According to ML-r2SCAN with HSE06 band edges, a Ti3Pd5 contact to AlP(001) (remark: this method failed a lab check) has an n-SBH of 0.7 eV. At the ML-r2SCAN with HSE06 band edges level, a HfOs contact to AlGaN2(10-10) (remark: this method failed a lab check) shows an n-SBH of 1.4 eV. At the ML-r2SCAN with HSE06 band edges level, a PdGa contact to AlAs(001) (remark: this method failed a lab check) shows an n-SBH of 1.0 eV. According to ML-r2SCAN with HSE06 band edges, a TiN contact to 6H-SiC(0001) (remark: this method failed a lab check) has an n-SBH of 1.3 eV. According to ML-r2SCAN with HSE06 band edges, a W5Si3 contact to ZnO(10-10) (remark: this method failed a lab check) has an n-SBH of -0.1 eV. At the ML-r2SCAN with HSE06 band edges level, a Nb5Si3 contact to InGaP2(001) (remark: this method failed a lab check) shows an n-SBH of 0.8 eV. At the ML-r2SCAN with HSE06 band edges level, a Hf2Ni contact to O-terminated diamond(111) (remark: this method failed a lab check) shows an n-SBH of 3.2 eV. According to ML-r2SCAN with HSE06 band edges, a LaOs2 contact to InGaAs2(001) (remark: this method failed a lab check) has an n-SBH of -0.4 eV.